Estimated by a model fitted to DFT

P6/mmm YCu<sub>5</sub>(0001) on Fm-3m Pb(111) by ML-r2SCAN+rVV10 => work of interfacial separation 1.9 J/m^2
Fm-3m ErSb(100) on Fd-3m LaRu<sub>2</sub>(100) by ML-r2SCAN+rVV10 => work of interfacial separation 2.1 J/m^2
Fd-3m LiGa(100) on I4/mcm CoSn2(110) by ML-r2SCAN+rVV10 => work of interfacial separation 1.7 J/m^2
Fm-3m NdTe(100) on P2<sub>1</sub>3 CoSi(110) by ML-r2SCAN+rVV10 => work of interfacial separation 1.7 J/m^2
P2<sub>1</sub>3 PdGa(100) on R-3m NaInS<sub>2</sub>(10-14) by ML-r2SCAN+rVV10 (remark: this method failed a lab check: work of separation) => work of interfacial separation 0.7 J/m^2
P6<sub>3</sub>/mmc Ti(0001) on F-43m AlAs(111)B by ML-r2SCAN+rVV10 (remark: this method failed a lab check: work of separation) => work of interfacial separation 3.5 J/m^2
Cmcm LaRh(111) on Pm-3m SrMg(100) by ML-r2SCAN+rVV10 => work of interfacial separation 1.6 J/m^2
Fm-3m Rh(100) on I4<sub>1</sub>/a SrMoO<sub>4</sub>(101) by ML-r2SCAN+rVV10 (remark: this method failed a lab check: work of separation) => work of interfacial separation 0.9 J/m^2
Re(0001) on Ni2B(101) (CuAl2 structure) by ML-r2SCAN+rVV10 (remark: this method has passed no lab check, and failed one on pairs that react) => work of separation (WoS) 5.2 J/m^2
P6<sub>3</sub>/mcm Zr<sub>5</sub>Si<sub>3</sub>(10-10) on P-3m1 Co<sub>2</sub>AlSi<sub>2</sub>(01-11) by ML-r2SCAN+rVV10 => work of interfacial separation 3.4 J/m^2
Pm-3n Nb<sub>3</sub>Sn(100) on Pm-3m TiRu(111) by ML-r2SCAN+rVV10 => work of interfacial separation 4.7 J/m^2
Pm-3m ZrIr<sub>3</sub>(100) on P-4m2 HgCdTe<sub>2</sub>(001) [zincblende (100)] by ML-r2SCAN+rVV10 (remark: this method failed a lab check: work of separation) => work of interfacial separation 2.5 J/m^2